Task: estimate the ML-r²SCAN+rVV10 and r²SCAN result for MgGa₂TeSe₃ (#1).
Answer: max. longitudinal piezo coefficient d 3.6 pC/N